At the ML-DFT-r2SCAN level, orthorhombic strontium rhodium germanide SrRh4Ge6 [Ibam] shows a bulk resistivity at room temperature of 62 micro-ohm cm.

At the ML-HSEsol level, monoclinic mercury zinc telluride HgZn3Te4 [C2] shows a static εr of 11.7.